Neural-network predictions for materials that may not exist (not simulated directly):

[ML-r²SCAN shifted to the HSE06 gap] Sb2OSe2 in Cmc21: estimated onset above band gap = 0.28 eV
[ML-r²SCAN+rVV10 shifted to the HSE06 gap] Cs2Si3As4H2S9 in P-1: estimated onset above band gap = 0.13 eV
[ML-r²SCAN shifted to the HSE06 gap + SOC] ordered K₀.₅Na₀.₅PbAs in P3m1: estimated onset above band gap = 0.16 eV
[ML-r²SCAN+rVV10 shifted to the HSE06 gap] LiCdCl₃ in Pnma: estimated onset above band gap = 0.23 eV
[ML-r²SCAN+rVV10 shifted to the HSE06 gap] K₂MgUS₄ in Cm: estimated onset above band gap = 0.18 eV
[ML-r²SCAN+U shifted to the HSE06 gap] BaIn2CdF8 in P-1: estimated onset above band gap = 0.38 eV
[ML-r²SCAN+rVV10 shifted to the HSE06 gap] NaHg₆BiW₂Br₆ in C2/c: estimated onset above band gap = 0.39 eV
[ML-r²SCAN+rVV10 shifted to the HSE06 gap] AlTeAt in P2₁2₁2: estimated onset above band gap = 0.28 eV
[ML-r²SCAN shifted to the HSE06 gap] MgIn2SnN4 in I-42m: estimated onset above band gap = 0.02 eV
[ML-r²SCAN+rVV10 shifted to the HSE06 gap] Cs₃K₃SrS₄ in P6₃: estimated onset above band gap = 0.27 eV
[ML-r²SCAN+rVV10 shifted to the HSE06 gap] Fr₂LiFeCl₆ in Fm-3m: estimated onset above band gap = 0.18 eV
[ML-r²SCAN+rVV10 shifted to the HSE06 gap] BAsH10C3BrF2 in P21/c: estimated onset above band gap = 0.06 eV
[ML-r²SCAN+rVV10 shifted to the HSE06 gap] C₁₂H₁₃NO₈ in P-1: estimated onset above band gap = 0.06 eV
[ML-r²SCAN+U shifted to the HSE06 gap] Ca₆PO₈ in I4/mmm: estimated onset above band gap = 0.29 eV
[ML-r²SCAN+rVV10 shifted to the HSE06 gap] La₃BiS₆ in Cmc2₁: estimated onset above band gap = 0.17 eV
[ML-r²SCAN+rVV10 shifted to the HSE06 gap] Sr₂MgSc₂S₆ in Amm2: estimated onset above band gap = 0.83 eV